Surrogate-model predictions for materials that may not exist:

Crystal, Symmetry, System, Functional, Remark, Result
Ba4CuAg3, P4/mmm, -, ML-r2SCAN, -, predicted band-gap energy 0.00 eV
fcc Ge, -, dilute Sn impurity, ML-r2SCAN, -, enthalpy of solution from the pure element 0.84 eV
indium in silver at 600 K, -, -, ML-r2SCAN, -, segregation free energy at grain boundaries (ΔF_seg) -0.12 eV
Rb2BeGeBr6, Imm2, -, ML-r2SCAN+rVV10, -, rigidity modulus 7.4 GPa
PbVO3(OTl), Pc, (010) surface, ML-r2SCAN+rVV10, -, VBM depth below vacuum 5.62 eV
amorphous titanium scandium oxide (Ti0.55Sc0.45O1.775), -, -, ML-r2SCAN+rVV10, a learned potential made the glass, E-modulus 131 GPa
Cu3VTe3Se, R3m, -, ML-G0W0 with spin-orbit coupling, -, predicted band-gap energy 1.06 eV
K4Pr2Se3S4, P-1, -, ML-r2SCAN+rVV10, without LO-TO splitting, highest optical phonon frequency at Γ 391 cm-1
LaH2/GaAs(110) stack, -, -, ML-r2SCAN, -, interfacial energy γ -0.62 J m⁻²
Tl2BaS2, C2/m, "neutral S vacancy, S-rich", ML-r2SCAN+rVV10, -, formation energy 3.07 eV
KErZnTe3, Cmcm, Zn on Er's site, ML-DD-RSH-CAM, further charges may be stable; 4f levels left out, donor level (0/+) above Ev 0.31 eV
monolayer TiS3 on a NiSi2(111) electrode, -, -, ML-r2SCAN+rVV10, -, work per unit area to rigidly separate the interface 0.62 J m⁻²
monolayer SnSe on a Zn(0001) electrode, -, -, ML-r2SCAN+rVV10, -, work per unit area to rigidly separate the interface 0.59 J m⁻²
Rb2SrSnTe4, I-42m, -, ML-r2SCANh, without LO-TO splitting, highest optical phonon frequency at Γ 180 cm-1
CaScTiN3, P3112, "V_N^0, N-rich regime", ML-r2SCAN, -, formation energy 2.90 eV
a-Sc35.7Y6.3O48.2N9.9, -, -, ML-r2SCAN, a learned potential made the glass, predicted electronic gap counting tail states 3.05 eV
Ni(111) on CaTiO3(001) (orthorhombic perovskite structure), -, -, ML-r2SCAN+rVV10 with HSE06 band edges, -, Schottky barrier Φn 0.29 eV
Mg30SnSe32, Pm-3m, -, ML-r2SCAN+rVV10, -, conduction-band effective mass 0.31 mₑ
CsHg2AlSe4, P3121, Li_Hg, ML-HSE06, further charges may be stable, acceptor level (-/0) above Ev 0.54 eV
Sr4Hf3Zr3Te16, P1, -, ML-r2SCAN+rVV10, -, conduction-band effective mass 0.72 mₑ
Ga3Fe2Co4Si2Bi, I4/mmm, -, ML-r2SCAN, -, ωp 3.28 eV
Nb(110) on Pt2Si(112) (ThH2 structure), -, -, ML-r2SCAN+rVV10, this method failed a lab check, ideal work of separation (W_sep) 4.20 J m⁻²
"a-In-Se-Te (23 at.% Se and 16 at.% Te, balance In)", -, -, ML-r2SCAN, a learned potential made the glass, low-frequency dielectric constant 30.2
SrIn2Se4, Cmcm, -, ML-r2SCAN+rVV10, -, conduction-band effective mass 0.201 mₑ